Machine-learning estimates, not calculations

When the Ta_Ga–Cl_i complex in ZB GaAs is calculated with ML-estimated HSE06, the pair binding energy for Ta_Ga^{•} + Cl_i′ → (Ta_Ga-Cl_i)^{×} (> 0 is attractive) is 0.84 eV.
When the Hf_Ti–Va_Sr complex in tetragonal SrTiO3 is calculated with ML-predicted HSE06, the pair binding energy for Hf_Ti^{×} + Va_Sr^{×} + h⁺ → (Hf_Ti-Va_Sr)^{•} (> 0 is attractive) is 0.21 eV.
When C on O's site next to Na on Hf's site in monoclinic HfO2 (P21/c) is calculated with surrogate HSE06, the pair binding energy for neutral pair from neutral constituents (> 0 is attractive) is 7.9 eV.
We ran ML-predicted HSE06 on the F_O–I_O complex in A-La2O3 and found that its pair binding energy for F_O′ + I_O′ → (F_O-I_O)′′ (> 0 is attractive) is 0.83 eV.
When the Be_Zr–N_O complex in baddeleyite (ZrO2) is calculated with estimated HSE06, the pair binding energy for Be_Zr′ + N_O^{••••} → (Be_Zr-N_O)^{•••} (> 0 is attractive) is 4.28 eV.
We ran ML-HSE06 on the S_N–Li_i complex in beta-Si3N4 (#176) and found that its pair binding energy for S_N′ + Li_i′ → (S_N-Li_i)′′ (> 0 is attractive) is 1.18 eV.
We ran surrogate HSE06 on a defect pair of Be substituting for Si and vanadium substituting for Si in 4H-SiC (#186) and found that its pair binding energy for Be_Si′ + vanadium_Si^{×} → (Be_Si-vanadium_Si)′ (> 0 is attractive) is 1.14 eV.
When the Zn_Si–N_i complex in diamond cubic Si is calculated with ML-estimated HSE06, the pair binding energy for n-type limit, E_F = E_c (> 0 is attractive) is 0.77 eV.
When the Mg_Al–W_Al complex in α-Al2O3 is calculated with surrogate HSE06, the pair binding energy for Mg_Al′ + W_Al′′ → (Mg_Al-W_Al)′′′ (> 0 is attractive) is -0.75 eV.
We ran surrogate HSE06 on Cd on Ga's site next to Ge on Ga's site in β-Ga2O3 (C2/m) and found that its pair binding energy for E_F = E_v + E_g/2 (> 0 is attractive) is 0.52 eV.
When the Ca_Zr–Nb_Zr complex in zircon-type ZrSiO4 is calculated with ML-predicted HSE06, the pair binding energy for Ca_Zr^{×} + Nb_Zr^{•} → (Ca_Zr-Nb_Zr)^{•} (> 0 is attractive) is 0.2 eV.
When Si on O's site next to Ti on Sn's site in alpha-SnO (P4/nmm) is calculated with ML-predicted HSE06, the pair binding energy for Si_O^{×} + Ti_Sn^{×} → (Si_O-Ti_Sn)^{×} (> 0 is attractive) is 0.22 eV.
When the As_O–Na_i complex in alpha-quartz SiO2 (#154) is calculated with estimated HSE06, the pair binding energy for As_O′ + Na_i′ → (As_O-Na_i)′′ (> 0 is attractive) is 0.61 eV.
When the Al_Sn–C_O complex in rutile SnO2 is calculated with surrogate HSE06, the pair binding energy for Al_Sn′ + C_O^{••} → (Al_Sn-C_O)^{•} (> 0 is attractive) is 1.57 eV.
When Ag on In's site next to Ti on In's site in bixbyite In2O3 (Ia-3) is calculated with ML-HSE06, the pair binding energy for Ag_In^{×} + Ti_In^{•} → (Ag_In-Ti_In)^{•} (> 0 is attractive) is 0.3 eV.
When the W_Al–Zr_Al complex in zinc-blende AlAs is calculated with ML-HSE06, the pair binding energy for n-type limit, E_F = E_c (> 0 is attractive) is 0.51 eV.
When K on Ga's site next to interstitial C in wurtzite GaN (P63mc) is calculated with estimated HSE06, the pair binding energy for K_Ga′ + C_i^{•} → (K_Ga-C_i)^{×} (> 0 is attractive) is 2.67 eV.
When the F_C–Cl_i complex in cubic diamond (C) is calculated with ML-estimated HSE06, the pair binding energy for F_C′ + Cl_i^{×} → (F_C-Cl_i)′ (> 0 is attractive) is 5.93 eV.
We ran surrogate HSE06 on the Ga_Al–H_i complex in wurtzite AlN (#186) and found that its pair binding energy for neutral pair from neutral constituents (> 0 is attractive) is -0.02 eV.
We ran ML-estimated HSE06 on F on P's site next to a vacancy of Ga in zinc-blende GaP (F-43m) and found that its pair binding energy for n-type limit, E_F = E_c (> 0 is attractive) is 1 eV.
We ran ML-predicted HSE06 on the As_O–H_i complex in rutile TiO2 (#136) and found that its pair binding energy for As_O^{•} + H_i^{•} → (As_O-H_i)^{••} (> 0 is attractive) is 0.34 eV.
When Ta on Mo's site next to Zr on Mo's site in 2H-MoS2 (P63/mmc) is calculated with ML-HSE06, the pair binding energy for Ta_Mo′ + Zr_Mo′′ → (Ta_Mo-Zr_Mo)′′′ (> 0 is attractive) is -0.97 eV.
We ran ML-predicted HSE06 on the Al_B–O_i complex in hexagonal BN and found that its pair binding energy for p-type limit, E_F = E_v (> 0 is attractive) is 1.06 eV.
We ran ML-predicted HSE06 on the Ga_O–Co_i complex in cubic Sc2O3 (#206) and found that its pair binding energy for neutral pair from neutral constituents (> 0 is attractive) is 2.61 eV.